To the reader: each result here is what a machine-learned model estimates the named functional would give, not a calculation or measurement. Some random noise has been added.

As for the TiN(001)/β-YF3-type YF3(010) interface with 6.3 atoms/nm² of C (remark: not checked against measurements), the work of separation (relaxed, with the impurity staying on whichever surface gives the lower energy) with ML-estimated r2SCAN comes out at 0.5 J/m².
The ML-estimated r2SCAN+rVV10 functional places the relaxed adhesion energy (work per area to split the interface, minimized over which surface keeps the impurity) for Cu(001) in contact with rutile-type MgF2(110) across an interface containing H at a coverage of 1/3 ML (remark: this method failed a lab check: a work of adhesion's change between two substrates) at 0.6 J/m2.
Modelling Cd(0001) deposited over a sheet density of 3.7e14 C atoms per cm² on lithium niobate-type LiTaO3(11-20) (remark: this method failed a lab check: a work of adhesion's change between two substrates) with ML-estimated r2SCAN+rVV10, one finds that the relaxed separation work (lower of the values for leaving the impurity on the film or on the substrate) is 0.4 J/m².
With exchange and correlation described by ML-estimated r2SCAN, the relaxed adhesion energy (work per area to split the interface, minimized over which surface keeps the impurity) for the Cu(001)/Al-ended 211 MAX-type V2AlC(0001) interface with P impurities at 8.0e14 cm⁻² (remark: not checked against measurements) is 1.5 J/m².
As for the interface between Cu(111) and rock salt-type CaO(001) containing 8.8e14 atoms/cm² of B (remark: not checked against measurements), the interfacial work of separation (both surfaces relaxed, impurity retained by the one that binds it more strongly) with ML-estimated r2SCAN comes out at about 1.8 J/m².
Result for an interface holding 7.0e14 O atoms per square centimetre between Rh(001) and delafossite-type PdCoO2(01-12) (remark: not checked against measurements), ML-estimated r2SCAN level, work of separation after relaxation: 1.5 J/m2.
ML-estimated r2SCAN+rVV10 predicts the interfacial work of separation for In(101) on TaN-ended ε-Fe2N-type Ta2N(-12-11) with C at 1.09 monolayer coverage between them (remark: this method has passed no lab check, and failed one on pairs that react) to be 1.1 J/m².
ML-estimated r2SCAN relaxed adhesion energy (work per area to split the interface, minimized over which surface keeps the impurity) for the Cu(111)/ZrO2-ended BaZrO3(001) (cubic perovskite structure) interface with 0.60 ML of S (remark: not checked against measurements): 0.3 J/m².
With ML-estimated r2SCAN+rVV10, the work of adhesion (energy per area to part the interface into relaxed surfaces, leaving the impurity where the energy is lower) for Sr(111) bonded to anti-CdI2-type Ta2C(01-11) with a sheet density of 8.6e14 Cr atoms per cm² in between (remark: this method has passed no lab check, and failed one on pairs that react) is 2.0 J/m².
System: In(101) bonded to LiF(110) (rock salt structure) with N impurities at 3.7e14 cm⁻² in between (remark: not checked against measurements); functional: ML-estimated r2SCAN; separation energy per unit area (after relaxation, impurity kept on the side that minimizes the energy): about 0.44 J/m².
Modelling a film of CuAu(101) on TiSi(210) (FeB structure) with 10.3 H atoms per square nanometre at the interface (remark: this method has passed no lab check, and failed one on pairs that react) with ML-estimated r2SCAN+rVV10, one finds that the relaxed separation work is 1.8 J/m².
In this work, the work of separation for Hf-ended aluminium diboride-type HfB2(0001) coated with CuAu(101), with a sheet density of 1.3e15 S atoms per cm² at the boundary (remark: this method has passed no lab check, and failed one on pairs that react) at the ML-estimated r2SCAN+rVV10 level is 1.3 J/m².
With the ML-estimated r2SCAN+rVV10 functional, the interfacial work of separation (both surfaces relaxed, impurity retained by the one that binds it more strongly) for a film of TiAl(101) on CaO(001) (rock salt structure) with B impurities at 1.3e15 cm⁻² at the interface (remark: this method failed a lab check: a work of adhesion's change between two substrates) works out to 1.8 J/m2.
Method: ML-estimated r2SCAN; property: work of adhesion (energy per area to part the interface into relaxed surfaces, leaving the impurity where the energy is lower); structure: Pd(111) bonded to wurtzite-type BeO(10-10) with Cl at an areal density of 8.5 nm^-2 in between (remark: not checked against measurements); value: 0.1 J/m2.
The entry for Sb(0001)/B-ended aluminium diboride-type ScB2(11-21) with F at a dose of 1.1e15 cm^-2 between film and substrate (remark: not checked against measurements) records the ML-estimated r2SCAN relaxed separation work (lower of the values for leaving the impurity on the film or on the substrate) as about 0.0 J/m².
For an interface holding 9.3e14 H atoms per square centimetre between Cu(111) and Nb-ended NbB2(0001) (aluminium diboride structure) (remark: not checked against measurements), the work of separation (relaxed, with the impurity staying on whichever surface gives the lower energy) expected from ML-estimated r2SCAN is about 2.1 J/m2.
The ML-estimated r2SCAN+rVV10 functional places the relaxed work of adhesion for Sb(0001) on TaN-ended TaN(11-21) (ε-TaN structure) with 10.0 atoms/nm² of O trapped beneath the film (remark: this method has passed no lab check, and failed one on pairs that react) at 0.2 J/m².
We report the ML-estimated r2SCAN+rVV10 relaxed work of separation (impurity left on the energetically preferred surface) for Ag(111) in contact with tetragonal zirconia-type HfO2(101) across an interface containing C at a dose of 8.9e14 cm^-2 (remark: this method failed a lab check: a work of adhesion's change between two substrates) as 0.48 J/m2.
